| Compound | Space group | System | Method | Remark | Result |
|---|---|---|---|---|---|
| silicon-selenium glass (51 at.% Si and 49 at.% Se) | - | - | ML-r2SCAN+rVV10 | a learned potential made the glass | elastic modulus (E) 31.3 GPa |
| sodium gold antimonide (NaAuSb₂) | No. 33 | temperature: 300 | ML-r²SCAN | - | r2SCAN-BTE orientationally averaged lattice thermal conductivity at 300 K in the isotopically pure limit 0.66 W/(m·K) |
| Fe5Ni6Rh | Cmmm | - | ML-r²SCAN | - | plasma frequency ωp 5.69 eV |
| Si₂₉.₆Zr₈.₄O₃₄.₁N₂₇.₉ glass | - | - | ML-r2SCAN+rVV10 | a learned potential made the glass | density 3.35 g/cm^3 |